Estimated by a model fitted to DFT

Cmcm ZrSi (010) on a P6₃/mmc SrAgP (10-10) substrate / surrogate r2SCAN+rVV10 (remark: this method failed a lab check: work of separation) / work of separation: 0.94 J/m²
Fm-3m TaN (100) on a R-3m Bi (01-12) substrate / surrogate r2SCAN+rVV10 / work of separation: 1.13 J/m²
In (101)/YVO₄ (100) / surrogate r2SCAN+rVV10 (remark: this method failed a lab check: a work of adhesion's change between two substrates) / work of separation: 0.48 J/m²
P63/mmc WB2(0001) on Fm-3m TiN(100) / surrogate r2SCAN+rVV10 / work of separation: 3.04 J/m²